Values estimated by a neural network for possibly hypothetical materials.

crystal, space group, functional, remark, result
U4Pr12Br9Cl3O24, P-1, ML-r2SCAN, 4f levels left out, estimated SOC-corrected minimum direct gap 1.40 eV
Mn3CoBa4O12, R-3m, ML-r2SCAN+U, -, vibrational free energy at 100 K 58.3 meV per atom